Estimated by a model fitted to DFT

compound & method & remark & work of separation [J/m²] \\
\hline
YH2(110) deposited on LiO(10-12) & surrogate r2SCAN+rVV10 & this method failed a lab check: work of separation & 4.64 \\
Pm-3m MgPd(100) on P63/mmc Tc(0001) & surrogate r2SCAN+rVV10 & - & 3.5 \\
PbI2(0001) deposited on Mg3Sb2(10-11) & surrogate r2SCAN+rVV10 & - & 0.26 \\
F-43m BeSe(110) on P42/nmc HfO2(001) & surrogate r2SCAN+rVV10 & - & 1.41 \\
Fd-3m YPt2(111) on Cmcm Pd3Te2(010) & surrogate r2SCAN+rVV10 & - & 2.99 \\
KMnF3(100) deposited on NdS2(010) & surrogate r2SCAN+rVV10 & - & 0.97 \\
TaNi2(001) deposited on SnO2(100) & surrogate r2SCAN+rVV10 & this method failed a lab check: work of separation & 3.08 \\
Au(111) deposited on YbHg(110) & surrogate r2SCAN+rVV10 & - & 2.57 \\
hexagonal YSi2(11-20) deposited on TaSi2(10-11) & surrogate r2SCAN+rVV10 & - & 2.16 \\
P63/mmc Mg(10-11) on P6/mmm TaB2(10-11) & surrogate r2SCAN+rVV10 & - & 2.06 \\
Sc5Ge3(10-10) deposited on CsS(011) & surrogate r2SCAN+rVV10 & this method failed a lab check: work of separation & 1.8 \\
Pnnm NiSb2(010) on Pnma YScO3(100) & surrogate r2SCAN+rVV10 & this method failed a lab check: work of separation & 0.88 \\
Pm-3m HoTl(110) on Pnma BaI2(001) & surrogate r2SCAN+rVV10 & this method failed a lab check: work of separation & 0.61 \\
Fm-3m BaF2(111) on R-3m RbTbSe2(0001) & surrogate r2SCAN+rVV10 & - & 0.2 \\
Pnma Ni2Si(100) on C2/m Hf2Te(100) & surrogate r2SCAN+rVV10 & - & 2.95 \\
Sc2C(01-11) deposited on YGa2(0001) & surrogate r2SCAN+rVV10 & - & 2.27 \\